Surrogate-model predictions

ML-predicted r²SCAN+rVV10 predicts that VNi₃(101)/Co₂B(101) has a separation work of 5.5 J/m2.